# Properties predicted by machine learning (not first-principles results)

At the ML-r2SCAN with HSE06 band edges level, a La-on-Ge antisite (LaGe) in La3AgGeS7 in P6_3 (at the allowed chemical potentials that minimize its formation energy) (remark: further charges may be stable) shows a formation energy (EF = Eg/2) of 2.1 eV.
According to ML-r2SCAN with HSE06 band edges, a native F interstitial (F(i)) in RbScF4 in Cmc2_1 (at the allowed chemical potentials that minimize its formation energy) (remark: further charges may be stable) has a formation energy (EF = Eg/2) of -0.4 eV.
According to ML-r2SCAN with HSE06 band edges, Tm on K's site in KTmO2 in R-3m (in the growth that favours it most) (remark: further charges may be stable) has a formation energy (EF = Eg/2) of 0.7 eV.
According to ML-r2SCAN+rVV10 with HSE06 band edges, the Te vacancy (VTe) in Ag2CdSiTe2Se2 in C2 (at the allowed chemical potentials that minimize its formation energy) (remark: further charges may be stable) has a formation energy (EF = Eg/2) of 1.7 eV.
According to ML-r2SCAN with HSE06 band edges, the Y vacancy (VY) in Ba2YSbO6 in P2_1/c (at the allowed chemical potentials that minimize its formation energy) (remark: further charges may be stable) has a formation energy (EF = Eg/2) of -0.1 eV.
At the ML-r2SCAN+rVV10 with HSE06 band edges level, a native Se interstitial (Se(i)) in ordered CdSe0.5Te0.5 in P-4m2 (at the allowed chemical potentials that minimize its formation energy) (remark: further charges may be stable) shows a formation energy (EF = Eg/2) of 1.5 eV.
According to an ML model of the study of a defect (r2SCAN, against HSE06's band edges), Cu vacancy in NaCuHfSe3 in Pnma (remark: further charges may be stable) has a defect formation energy (DFE) with EF at the center of the band gap, under defect-favoring growth conditions of 0.1 eV.
According to ML-r2SCAN with HSE06 band edges, a native O interstitial (O(i)) in strontium metatantalate in P4_2/mnm (at the allowed chemical potentials that minimize its formation energy) (remark: further charges may be stable) has a formation energy (EF = Eg/2) of 1.9 eV.